Machine-learning estimates, not calculations

Nb₃Pt (100)/Er (101̄0) | surrogate r2SCAN+rVV10 | separation work: 3.53 J/m²
YIr₂ (110)/tetragonal ZrO₂ (100) | surrogate r2SCAN+rVV10 (remark: this method failed a lab check: work of separation) | separation work: 2.08 J/m²